ML estimates for known or invented materials.

compound & symmetry & theory & result \\
\hline
CsAgZnTe2 & I-4m2 & ML-HSE06 & atomic volume 33 Å3/atom \\
RbLi2Bi & Pmmn & ML-r2SCAN+rVV10 & ΔE(VB1–VB2) 0.03 eV \\
NaMg4Sb3 & P4/mmm & ML-r2SCAN & r2SCAN Eg w/o SOC 0.9 eV \\
HfVN2 & P63/mmc & ML-r2SCAN & small-sphere absorption in water over the 700–1350 nm range 5.7 μm²/μm³ \\
Y4SnP & P-31m & ML-r2SCAN & elastic constant C12 41 GPa \\
AgDySe2 & R-3m & ML-r2SCAN and r2SCAN+rVV10 & highest infrared-active longitudinal optical mode frequency 202 1/cm \\
CuNb2PSe10 & C2/c & ML-r2SCAN+rVV10 shifted to the HSE06 gap & maximum theoretical PV efficiency for a 0.5-micrometer-thick absorber (direct absorption only) 26 % \\
Co(IO3)4 & P21 & ML-r2SCAN+U and HSE06 & electronic contribution to the polarizability 30 Å³ per formula unit \\